Surrogate-model predictions

BeO (P63mc), +1 state of Cr in interstitial configuration, wurtzite
functional: ML-r2SCAN
migration barrier: 1.32 eV

4H-SiC, Si on the C site paired with a Co_i interstitial
functional: ML-estimated HSE06
binding energy in the neutral charge state: 0.45 eV

monoclinic HfO2, Cu_i-K_i pair
functional: estimated HSE06
binding energy of the complex formed via Cu_i(-1) + K_i(-1) → Cu_i–K_i(-2): 0.31 eV

diamond-cubic Ge (Fd-3m), interstitial Cu next to interstitial Ni
functional: surrogate HSE06
fixed-charge binding energy (q = +1): 0.11 eV